Estimated by a model fitted to DFT

Hf(10-11)/In(101) interface by ML-predicted r2SCAN+rVV10 -> work of separation 2.82 J/m2
Co2MnAl(111)/MgCl2(0001) interface by ML-predicted r2SCAN+rVV10 (remark: this method failed a lab check: work of separation) -> work of separation 0.31 J/m2
NbC(100)/Mg2Sn(111) interface by ML-predicted r2SCAN+rVV10 (remark: this method failed a lab check: work of separation) -> work of separation 0.99 J/m2
ZrS3(001)/ZnSe2(110) interface by ML-predicted r2SCAN+rVV10 -> work of separation 0.26 J/m2
Fm-3m ZrN(100) on I4/mcm Ir3Si(001) by ML-predicted r2SCAN+rVV10 -> work of separation 3.56 J/m2
Mg(10-10)/Cr2AlC(0001) interface by ML-predicted r2SCAN+rVV10 -> work of separation 2.92 J/m2
SrPd5(0001)/LiBr(110) interface by ML-predicted r2SCAN+rVV10 (remark: this method failed a lab check: work of separation) -> work of separation 0.77 J/m2
Sr2Nb5O9(001)/ThCu2P2(0001) interface by ML-predicted r2SCAN+rVV10 (remark: this method failed a lab check: work of separation) -> work of separation 1.27 J/m2
Na(110)/monoclinic Ga2O3(100) interface by ML-predicted r2SCAN+rVV10 (remark: this method failed a lab check: work of separation) -> work of separation 0.79 J/m2
MgAg(100)/CoPt(100) interface by ML-predicted r2SCAN+rVV10 -> work of separation 3.39 J/m2
LaRh2(111)/Ta(111) interface by ML-predicted r2SCAN+rVV10 -> work of separation 3.82 J/m2
Ti2O(0001)/Ir2Si(010) interface by ML-predicted r2SCAN+rVV10 -> work of separation 5.89 J/m2